Estimated by a model fitted to DFT

* P6<sub>3</sub>/mcm Zr<sub>5</sub>Ge<sub>3</sub>(0001)/I-42m Ag<sub>2</sub>BaGeS<sub>4</sub>(100): estimated r²SCAN+rVV10 (remark: this method failed a lab check: work of separation) work of separation W<sub>sep</sub> 1.98 J m-2
* Pm-3m NiAl(110) on R-3m GaGeTe(0001): estimated r²SCAN+rVV10 (remark: this method failed a lab check: work of separation) work of separation W<sub>sep</sub> 0.37 J m-2
* Fm-3m YSe(100) on I4/mmm Ba2PbO4(110): estimated r²SCAN+rVV10 (remark: this method failed a lab check: work of separation) work of separation W<sub>sep</sub> 2.34 J m-2
* ζ-Fe2N-type Mo<sub>2</sub>C(111) with a Pd(001) overlayer: estimated r²SCAN+rVV10 (remark: this method has passed no lab check, and failed one on pairs that react) work of separation W<sub>sep</sub> 4 J m-2